Machine-learning estimates for real and hypothetical materials (not first-principles results):

* Nb3Pt on c-BN(110): ML-r²SCAN with HSE06 band edges (remark: this method failed a lab check) n-SBH 2.98 eV
* trigonal lithium actinium rhodium hydride Li2AcRhH8 in P-3m1: ML-DFT (r2SCAN) static εr 13.9
* a-Se-Sb-In-Ge (21 at.% Sb, 13 at.% In and 9 at.% Ge, balance Se): ML-r²SCAN with HSE06's shift (remark: a learned potential made the glass; this method failed a lab check) estimated optical band gap Eg from the Tauc plot 1.43 eV
* monoclinic barium arsenide BaAs2 in Pc, Mo(As): ML-r²SCAN+rVV10 with HSE06 band edges (remark: further charges may be stable) E(0/+1) - E_VBM 0.40 eV
* monoclinic Sc2PTe (13-4) surface in Cm: ML-BEEF-vdW, on RPBE's structures ΔE_ads of Cl* (DFT, BEEF-vdW) -1.98 eV
* a-Te-Al-As-Se (20 at.% Al, 14 at.% As and 13 at.% Se, balance Te): an ML model of a learned potential density 4.88 g/cm^3
* cubic Rb6La3CdCI13 in Fm-3m: ML-r²SCAN+rVV10 conduction-band effective mass 1.22 mₑ
* P42/n Hf3Ge(100) on P21/c TaON(100): ML-r²SCAN+rVV10 (remark: this method failed a lab check) W_sep 3.19 J/m²
* K8As2Te in R-3m: ML-r²SCAN+rVV10 conduction-band effective mass 0.209 mₑ
* tetragonal nickel indium selenide NiIn2Se4 in I-4, Se(Ni): ML-r²SCAN with HSE06 band edges (remark: further charges may be stable) E(0/+1) - E_VBM 0.50 eV
* trigonal calcium potassium oxide CaK2O2 (11-22) surface in P-3m1: ML-DFT (r2SCAN) ionization potential (IP) 2.17 eV
* tetragonal sodium molybdenum selenide Na4MoSe5 in I4, Sn(Na): ML-hybrid DFT (HSE06) (remark: further charges may be stable) acceptor ionization energy (−1/0) 1.27 eV
* SrTiGe in P4/nmm, neutral Ti vacancy, Ti-rich: ML-DFT (r2SCAN) E_form 1.79 eV
* triclinic intermetallic Sc3Zn7Fe4Rh3 in P-1: ML-DFT (r2SCAN) estimated energy gap 0.00 eV
* MgAgAu14 in P4/mmm, (001) surface: ML-r²SCAN+rVV10 surface formation energy 1.26 J/m²
* LaScO3/BaTiO3 interface (substrate: PrScO3(001)): an ML model of a dielectric-dependent hybrid + spin-orbit coupling (remark: this method failed a lab check) conduction band offset Ec(BaTiO3) − Ec(LaScO3) -2.77 eV